Predictions of a model fitted to DFT for known or invented materials (not simulated directly)

Compound  Symmetry  Case  Theory  Remark  Result
glassy Ge60Te24S16  -  -  ML-r2SCAN+rVV10  a learned potential made the glass  density 4.95 g/cm³
LaInSe2  R-3m  Se on In's site, in the growth that favours it most  ML-r2SCAN+rVV10 with HSE06 band edges  further charges may be stable  formation energy with Fermi level in mid gap 0.55 eV
In0.875Al0.125P0.3125Sb0.6875/GaAs1−xSbx (x = 0.5) heterojunction grown on InAs(001)  -  -  ML-HSE06 with spin–orbit coupling  this method failed a lab check  electron barrier from the first layer into the second -0.17 eV
glassy Ge35Al14Se51  -  -  ML-r2SCAN+D3  a learned potential made the glass  formation energy -0.35 eV/atom
glassy As20Sb13Se32S35  -  -  ML-r2SCAN+D3  a learned potential made the glass  predicted gap without tail states 1.61 eV
glassy 66.7Ga2O3–33.3SiO2 (mol%)  -  -  ML-r2SCAN+rVV10  a learned potential made the glass  formation energy -2.20 eV/atom
Gd2Ge2O7  Cccm  (110) surface  ML-r2SCAN  -  ionization energy 6.63 eV
CuGaTa4  I422  (001) face  ML-r2SCAN  -  surface energy 2.71 J/m2
Hf3TiAt2  P63/mmc  -  ML-r2SCAN  -  plasma frequency 2.10 eV
PbMg6O8  Fm-3m  -  ML-r2SCAN  -  shear modulus 91 GPa
Mg2O8P2Ra  P21/c  -  ML-r2SCAN  -  mean lattice thermal conductivity with one isotope of each element at 300 K by the Boltzmann equation in r2SCAN 1.46 W/(m K)
ordered Ta0.5Nb0.5Ni2Ir  Amm2  -  ML-r2SCAN  -  shear modulus 109 GPa
Sc4PtAu2Al  R-3m  Al and Pt on each other's sites, charge: 0  ML-r2SCAN  -  energy to exchange two nearby atoms 0.08 eV
Ti4GeAs3  P63/m  -  ML-r2SCAN+rVV10  -  bulk modulus 117 GPa
LaBi (100)/tetragonal ZrO2 (001) contact  -  -  ML-r2SCAN+rVV10 with HSE06 band edges  this method failed a lab check  electron barrier 0.94 eV
PbHfO3/BaZrO3 heterojunction grown on Ba0.5Sr0.5ZrO3(001)  -  -  an ML model of a dielectric-dependent hybrid with spin–orbit coupling  this method failed a lab check  hole barrier from the first layer into the second 0.99 eV
LaSn3 (110)/LuVO4 (110), lattice match 2  -  -  ML-r2SCAN+rVV10  this method failed a lab check  work of separation 0.95 J/m²
As4S4  P21/c  germanium substituting for arsenic  an ML model of the study of a defect (r2SCAN+rVV10, against HSE06's band edges)  further charges may be stable  defect's formation energy in mid-gap, under the growth that favours it 0.90 eV
Ag2S4SiZn  Pc  -  ML-DD-r2SCANH with spin-orbit coupling  -  predicted band gap 3.43 eV
NNbZn  Pm  -  ML-r2SCAN  -  predicted band gap 0.00 eV
NbPdTa2  P4/mmm  -  ML-r2SCAN  -  shear modulus 60 GPa
ordered Cs2Sn0.5Si0.5S3  Cm  -  ML-r2SCAN+rVV10  -  energy of formation -1.25 eV/atom
Th3TiN2  Cmcm  -  ML-r2SCAN  -  plasma frequency 3.46 eV
amorphous Sb37Se32Al31  -  -  ML-r2SCAN+rVV10  a learned potential made the glass  formation energy -0.43 eV/atom
InAlAs2 (001) covered by Zr2Cu  -  -  ML-r2SCAN with HSE06 band edges  this method failed a lab check  electron barrier 0.40 eV
BL YPS4  -  -  ML-r2SCAN+rVV10  this method failed a lab check  work of separation 0.217 J/m²
CaPd9Sn2  P4/mmm  -  ML-PBEsol  -  predicted band gap 0.00 eV
AlGeP2S6  Pbca  -  ML-HSE06+D3  -  predicted band gap 3.01 eV
Al8Mo4Sr  I4/mmm  -  ML-r2SCAN  -  predicted band gap 0.00 eV
Ti2Ni9Rh  P4/mmm  -  ML-r2SCAN  -  phonon-limited resistivity at 300 K 23.7 μΩ cm
glassy 80.5SiO2–14.9Al2O3–4.6TiO2 (mol%)  -  -  ML-r2SCAN+rVV10  a learned potential made the glass  Young's modulus 74 GPa
amorphous La46Al30Si12Sc12 oxide  -  -  an ML model of a learned potential  -  density 4.74 g/cm³